Estimates for ideal, clean interfaces

crystal; theory; work of separation W_sep [J m⁻²]
I41/amd MoB(001) on Pm-3m TiRu(111); surrogate r2SCAN+rVV10; 4.5